Surrogate-model predictions

compound & theory & remark & ideal work of separation (W$_{sep}$) [J/m2] \\
\hline
R-3m NaHF2(01-12) on Fm-3m GeTe(110) & estimated r2SCAN+rVV10 & - & 0.25 \\
monoclinic InNbO$_4$ (010) covered by hexagonal Ta$_2$GaC (0001) & estimated r2SCAN+rVV10 & this method failed a lab check: work of separation & 2.84 \\
Fd-3m HfMo2(110) on Pm-3m K3AuO(110) & estimated r2SCAN+rVV10 & this method failed a lab check: work of separation & 2.15 \\
cubic FeNi$_3$ (110) covered by hexagonal TiSe (10-10) & estimated r2SCAN+rVV10 & - & 2.86 \\
I4/mcm Co2B(211) on P63/mmc AlTi4N3(0001) & estimated r2SCAN+rVV10 & - & 5.64 \\
cubic BP (110) covered by cubic ThN (111) & estimated r2SCAN+rVV10 & this method failed a lab check: work of separation & 3.19 \\
tetragonal KrF$_2$ (112) covered by cubic K$_2$SnCl$_6$ (100) & estimated r2SCAN+rVV10 & - & 0.17 \\
cubic MgAg (110) covered by cubic Na (110) & estimated r2SCAN+rVV10 & - & 1.03 \\